Machine-learning estimates, not calculations

[surrogate r2SCAN] C54 titanium disilicide [Fddd, No. 70], diffusion of Si-site Sb via Si vacancies: migration barrier = 1.03 eV
[estimated HSE06] ZnS [F-43m], Zr migration by the interstitial mechanism, zinc-blende, charge +3: migration barrier = 1.59 eV
[estimated r2SCAN] diamond-cubic carbon [Fd3̄m, No. 227], migration of the Zn interstitial, 2+ charge state: migration barrier = 2.07 eV
[surrogate HSE06] θ-aluminum(III) oxide [C2/m, No. 12], migration of the Pt interstitial, 1+ charge state: migration barrier = 0.64 eV
[surrogate HSE06] 4H-carborundum [P6₃mc, No. 186], diffusion of Si-site Cd via Si vacancies, 2- charge state: migration barrier = 3.97 eV
[ML-r2SCAN] rutile germanium(IV) oxide [P4₂/mnm, No. 136], migration of the N interstitial, neutral charge state: migration barrier = 1.3 eV
[ML-r2SCAN] bixbyite diindium trioxide [Ia3̄, No. 206], diffusion of In-site Lu via In vacancies, 3- charge state: migration barrier = 2.52 eV
[estimated r2SCAN] gallium monophosphide, diffusion of Ga-site W via Ga vacancies, neutral charge state: migration barrier = 2.43 eV